PbSnO3/YInO3 on CaHfO3(001) was studied in an ML model of a dielectric-dependent hybrid + SOC (remark: this method failed a lab check), where its hole barrier from the first layer into the second equals 0.40 eV.

K2La2Sb2W4O19 [P21] was studied in ML-r²SCAN, where its predicted band gap equals 3.38 eV.